To the reader: each result here is what a machine-learned model estimates the named functional would give, not a calculation or measurement. Some random noise has been added.

Note on TiN(001) deposited over a sheet density of 2.6e14 aluminum atoms per cm² on WB(112) (remark: not checked against measurements): relaxed work of separation with estimated r²SCAN is about 0.85 J/m^2.
Q: What is the estimated r2SCAN+rVV10 relaxed interfacial work of separation for the Cu(001)/MgB2(10-11) interface with boron at 1/2 monolayer coverage (remark: this method has passed no lab check, and failed one on pairs that react)? A: 2.94 J/m^2.
For Nb(110) bonded to LiF(110) with nitrogen at a coverage of 3/4 ML in between (remark: not checked against measurements), the work of separation (relaxed, with the impurity staying on whichever surface gives the lower energy) expected from estimated r²SCAN is about 1.1 J/m^2.
In the case of a film of Ni(111) on Bi2O3(-101) with a sheet density of 8.3e14 chromium atoms per cm² at the interface (remark: this method failed a lab check: a work of adhesion's change between two substrates), the relaxed adhesion energy (work per area to split the interface, minimized over which surface keeps the impurity) from estimated r2SCAN+rVV10 is 2.4 J/m^2.
Checked the estimated r2SCAN+rVV10 work of separation (relaxed separated slabs minus the joined interface, per unit area, with the impurity on its preferred side) for Pb(111) on MgO(110) with chlorine at a dose of 2.7e14 cm^-2 trapped beneath the film (remark: this method failed a lab check: a work of adhesion's change between two substrates) and got 1.19 J/m^2.
The estimated r2SCAN+rVV10 data give the relaxed work of separation (cost per unit area of detaching the film, with the impurity on the more favourable face) for an interface holding 2.9e14 chlorine atoms per square centimetre between Ru(0001) and PdCoO2(01-12) (remark: this method has passed no lab check, and failed one on pairs that react) as 0.64 J/m^2.
